## stannite Ag2CdSnSe4, Ag monovacancy (V(Ag))
ML-DFT-HSE06 results
remark: further charges may be stable
trap level Et − Ev (0/-): 0.05 eV